Rough figures, taken from calculations and perturbed at random

Crystal, Symmetry, System, Method, (2-/-) charge transition level below the CBM [eV]
3C-SiC, F-43m, B on Si's site next to B on Si's site, approximate DFT-HSE06, 1.01